* Cr1 O7 V2 in P2_1, monoclinic: ML-r2SCAN energy change from FM to the most stable non-FM ordering 3 meV per magnetic atom
* Mg1 Mo1 O8 Si1 Tc1 in P-42m, tetragonal: ML-r2SCAN energy change from FM to the most stable non-FM ordering -89 meV per magnetic atom
* Be2Ni5Ru4Br3 in I4/mmm: ML-r2SCAN+rVV10 energy change from FM to the most stable non-FM ordering -1 meV per magnetic atom
* Nb1 Ni2 O7 Ta1 in P2_1/c, monoclinic: ML-r2SCAN+rVV10 energy change from FM to the most stable non-FM ordering -15 meV per magnetic atom
* Hf2 Mn1 Na1 S6 in R-3m, rhombohedral: ML-r2SCAN energy change from FM to the most stable non-FM ordering 3 meV per magnetic atom
* Ni7 O23 Pu7 Ta1 in P3m1, trigonal: ML-r2SCAN energy change from FM to the most stable non-FM ordering -30 meV per magnetic atom
* Mn2 Ni1 O6 in P-31m, trigonal: ML-r2SCAN energy change from FM to the most stable non-FM ordering -17 meV per magnetic atom
* Ga2 Ni7 S10 in P2_1/m, monoclinic: ML-r2SCAN+U energy change from FM to the most stable non-FM ordering -68 meV per magnetic atom